a Ru(0001) coating on Ti-terminated orthorhombic perovskite-type CaTiO3(010) was studied in ML-r2SCAN+rVV10 (remark: this method failed a lab check), where its work of separation (WoS) equals 1.87 J/m². orthorhombic Ti2Np2Zr2O13 [Pbcm, No. 57] was studied in ML-r2SCAN+U, where its K0 equals 182 GPa. Within ML-r2SCAN+rVV10 with HSE06 band edges, V_Cd in orthorhombic Zn4CdTe4S [Imm2, No. 44] (under the most favorable growth conditions for the defect) (remark: further charges may be stable) is found to have an E_form (EF at midgap) of 0.58 eV. The Ge_Te + Te_Ge antisite pair in rhombohedral Ge8Te7S [R3m, No. 160] (charge: 0) was studied in ML-r2SCAN+rVV10, where its energy cost of swapping two nearby atoms equals 1.24 eV.